Properties predicted by machine learning for known or invented materials.

Within ML-r²SCAN+rVV10, Bi3 In3 Ni7 Pb1 Th1 Zr6 [R3, #146] is found to have a ΔE_f of -0.53 eV atom⁻¹.
C3H3O3F4 [C2/c, #15] was studied in ML-r²SCAN+rVV10, where its ΔE_f equals -1.25 eV atom⁻¹.
Within ML-DFT (r2SCAN), S32 Ta1 Ti15 [R-3m, #166] is found to have a ΔE_f of -1.48 eV atom⁻¹.
Within ML-DFT (r2SCAN), Ta2O2(SeO4)3 [Pna21] is found to have a ΔE_f of -1.50 eV atom⁻¹.
F4 Mg1 Mn1 Pd12 [R-3, #148] was studied in ML-DFT (r2SCAN), where its ΔE_f equals -0.72 eV atom⁻¹.
Within ML-r²SCAN+rVV10, NdP6H14C6O13 [P-1, #2] is found to have a ΔE_f of -1.25 eV atom⁻¹.
Ce1 K1 O5 V1 [P1, #1] was studied in ML-hybrid DFT (HSE06), where its ΔE_f equals -2.84 eV atom⁻¹.
Within ML-r²SCAN+rVV10, Al1 H1 S2 [Pca2_1, #29] is found to have a ΔE_f of -0.81 eV atom⁻¹.
Within ML-DFT (r2SCAN), LaCu2Ga3 [P6/mmm] is found to have a ΔE_f of -0.44 eV atom⁻¹.
Within ML-r²SCAN+rVV10, S4 Sr6 Te1 [Cmcm, #63] is found to have a ΔE_f of -2.15 eV atom⁻¹.
Within ML-DFT (r2SCAN), Sc2 Sn1 Zn16 [R3m, #160] is found to have a ΔE_f of -0.19 eV atom⁻¹.
Be1 Cd3 Se4 [I-42m, #121] was studied in ML-DFT-LDA, where its ΔE_f equals -0.64 eV atom⁻¹.
Within ML-r²SCAN+rVV10, C1 Ga1 N1 [Cm, #8] is found to have a ΔE_f of -0.07 eV atom⁻¹.
F6 In2 Na1 Zn1 [P2_1, #4] was studied in ML-DFT (r2SCAN), where its ΔE_f equals -2.45 eV atom⁻¹.
Within ML-r²SCAN+rVV10, Sb1 Sn1 Te1 [R-3m, #166] is found to have a ΔE_f of -0.13 eV atom⁻¹.
Cs3 S8 Tl1 W2 [P-3m1, #164] was studied in ML-r²SCAN+rVV10, where its ΔE_f equals -1.02 eV atom⁻¹.
Cs2 O4 W1 [C2, #5] was studied in ML-r²SCAN+rVV10, where its ΔE_f equals -2.37 eV atom⁻¹.
Within ML-r²SCAN+rVV10, Ag3CrHfO5 [Pc] is found to have a ΔE_f of -1.88 eV atom⁻¹.
Within ML-DFT (r2SCAN), Cu1 H9 Pt5 Zn4 [Pm, #6] is found to have a ΔE_f of -0.15 eV atom⁻¹.
Within ML-r²SCAN+rVV10, Ge1 O1 Rb1 Se2 Tl1 [C2/m, #12] is found to have a ΔE_f of -1.05 eV atom⁻¹.
TaAs11 [P6/mmm] was studied in ML-DFT (r2SCAN), where its ΔE_f equals 0.01 eV atom⁻¹.
Li3CoC2S3N2O [C2/c] was studied in ML-r²SCAN+rVV10, where its ΔE_f equals -0.73 eV atom⁻¹.
Within ML-DFT (r2SCAN), Ga1 Sr2 [C2/m, #12] is found to have a ΔE_f of -0.30 eV atom⁻¹.
Within ML-DFT (r2SCAN), O5 Pd1 Ru1 Zn1 [C2/m, #12] is found to have a ΔE_f of -0.99 eV atom⁻¹.